Task: estimate the ML-r2SCAN result for YZrRuIr (space group P4mm).
Answer: lowest of the three principal unscreened plasma energies 3.3 eV

Task: estimate the ML-r2SCAN+rVV10 result for Ga2Sb2Te2Mo (space group P-31m).
Answer: lowest of the three principal unscreened plasma energies 0.9 eV

Q: What does ML-r2SCAN give for MnCu3S3 (space group R-3)?
A: The lowest of the three principal unscreened plasma energies is 1.9 eV.

Task: estimate the ML-r2SCAN result for YAl3Si3 (space group R-3).
Answer: lowest of the three principal unscreened plasma energies 1.6 eV